Properties predicted by machine learning for real and hypothetical materials (not simulated directly).

* RbAlSe2O8(01-12) slab (P-3), from the bulk band edges: ML-r2SCAN ionization potential (IP) 8.57 eV
* IrInSe3(001) slab (C2), from the bulk band edges: ML-HSE06 ionization potential (IP) 5.28 eV
* MnWO4 (I41md), (110) surface, from the bulk band edges: ML-HSE06 ionization potential (IP) 6.91 eV
* GeV2I6(010) slab (C2/m), from the bulk band edges: ML-r2SCAN+U+rVV10 ionization potential (IP) 5.70 eV
* GeSbS3(10-14) slab (R-3), from the bulk band edges: ML-HSE06 ionization potential (IP) 5.53 eV
* Mo3SeO8(001) slab (P-1), from the bulk band edges: ML-HSE06 ionization potential (IP) 7.03 eV
* Bi2O6S(010) slab (Ccce), from the bulk band edges: ML-HSE06 ionization potential (IP) 7.58 eV
* OsNd2NaO6(100) slab (P2_1/c), from the bulk band edges: ML-r2SCAN (remark: 4f levels left out) ionization potential (IP) 3.00 eV
* MoGaYO6(10-10) slab (P-31c), from the bulk band edges: ML-r2SCAN ionization potential (IP) 7.37 eV
* W2NdCsO8(11-1) slab (C2/m), from the bulk band edges: ML-r2SCAN (remark: 4f levels left out) ionization potential (IP) 7.06 eV
* Ba3SbAs(001) slab (Pnma), from the bulk band edges: ML-r2SCAN+rVV10 ionization potential (IP) 2.58 eV
* Sr5P2OS(112) slab (P4/mmm), from the bulk band edges: ML-HSE06 ionization potential (IP) 2.20 eV